Estimated by a model fitted to DFT

| Compound | Functional | Remark | Work of separation [J/m²] |
|---|---|---|---|
| W5Si3(110) (I4/mcm) deposited on CuAlTe2(110) (I-42d) | ML-predicted r2SCAN+rVV10 | this method failed a lab check: work of separation | 2.1 |
| Os(10-11) (P6_3/mmc) deposited on SrCO3(100) (Pnma) | ML-predicted r2SCAN+rVV10 | this method failed a lab check: work of separation | 1.1 |
| MgGeO3(110) (C2/c) deposited on Ca2PI(0001) (R-3m) | ML-predicted r2SCAN+rVV10 | - | 0.3 |
| Cs(110) (Im-3m) deposited on HoHg(100) (Pm-3m) | ML-predicted r2SCAN+rVV10 | - | 0.8 |
| C2/m Nb6C5(11-1) on Fm-3m Th(111) | ML-predicted r2SCAN+rVV10 | - | 3.4 |
| Th(111) (Fm-3m) deposited on Li2AgSb(110) (F-43m) | ML-predicted r2SCAN+rVV10 | this method failed a lab check: work of separation | 1.6 |
| SiTe2(10-10) (P-3m1) deposited on Te(10-10) (P3_121) | ML-predicted r2SCAN+rVV10 | this method failed a lab check: work of separation | 0.2 |
| V3B4(001) (Immm) deposited on NaH(100) (Fm-3m) | ML-predicted r2SCAN+rVV10 | this method failed a lab check: work of separation | 1.3 |
| P4/mmm CuAu(001) on Fm-3m Au(110) | ML-predicted r2SCAN+rVV10 | - | 3.3 |
| HfS2(0001) (P-3m1) deposited on YNiSb(110) (F-43m) | ML-predicted r2SCAN+rVV10 | - | 1 |
| CrCl3(0001) (R-3) deposited on InGa3N4(010) (Cm) [wurtzite (11-20)] | ML-predicted r2SCAN+rVV10 | - | 0.3 |
| P63/mmc Mg(10-10) on C2/m ZnV2O6(10-1) | ML-predicted r2SCAN+rVV10 | this method failed a lab check: work of separation | 2.3 |